Rough figures, taken from calculations and perturbed at random.

Estimated association energy (neutral defects, energy released on pairing) for a Cl_{S}-O_{S} pair in tungstenite (tungsten(IV) sulfide) (P6₃/mmc, no. 194) (approximate HSE): 0.86 eV.
We consider a Hᵢ-Oᵢ pair in 4H-carborundum, for which the approximate HSE association energy (neutral defects, energy released on pairing) is about 1.44 eV.
The value we adopt for the approximate HSE association energy (neutral defects, energy released on pairing) of a S_{O}-Zr_{Si} pair in alpha-quartz silicon(IV) oxide is about -0.28 eV.
For an Al_{Si}-In_{Si} pair in diamond cubic elemental silicon (Fd-3m, no. 227), we find the approximate HSE association energy (neutral defects, energy released on pairing) to be about 0.9 eV.
In the approximate HSE description of a Si_{Sc}-V_{Sc} pair in cubic scandium(III) oxide, the association energy (neutral defects, energy released on pairing) is 4.16 eV.
We consider Hf on Al's site next to La on Al's site in α-Al2O3 (R-3c), for which the approximate HSE association energy (neutral defects, energy released on pairing) is 0.8 eV.
Our approximate HSE estimate of the association energy (neutral defects, energy released on pairing) for a Cd_{In}-Mg_{In} pair in zinc-blende indium monophosphide (F-43m, no. 216) (remark: the host may rearrange around Cd_In–Mg_In(0)) is 0.07 eV.
The association energy (neutral defects, energy released on pairing) that approximate HSE assigns to a Lu_{Hf}-Sn_{Hf} pair in monoclinic hafnium dioxide is 0.4 eV.
Our approximate HSE estimate of the association energy (neutral defects, energy released on pairing) for an Al_{Si}-Al_{Si} pair in 4H-carborundum (P6₃mc, no. 186) is about -0.08 eV.
Turning to an Al_{Ga}-S_{N} pair in α-gallium mononitride, the approximate HSE association energy (neutral defects, energy released on pairing) amounts to -0.22 eV.
Estimated association energy (neutral defects, energy released on pairing) for Ti on Zr's site next to interstitial O in monoclinic ZrO2 (P21/c) (approximate HSE): about 0.19 eV.
In this work, the association energy (neutral defects, energy released on pairing) for an In_{Cd}-Na_{Cd} pair in sphalerite-type cadmium(II) telluride at the approximate HSE level is 1.89 eV.
Approximate HSE association energy (neutral defects, energy released on pairing) for a vacancy of O next to a vacancy of O in tetragonal SrTiO3 (I4/mcm) (remark: sensitive to the host's soft mode; the perfect host can distort, which the reference lacks; v_O–v_O(+4) may not be converged): -0.30 eV.
Based on approximate HSE, the association energy (neutral defects, energy released on pairing) for a Ta_{W}-V_{W} pair in 2H-tungsten(IV) sulfide (P6₃/mmc, no. 194) is estimated at about -0.1 eV.
